According to ML-r2SCAN, Ba3In2O5F2 [I4/mmm] has a static ε_r of 23.6.
At the ML-r2SCANh level, YSr₄CsAs₄ [P2/m, monoclinic] shows a static ε_r of 13.0.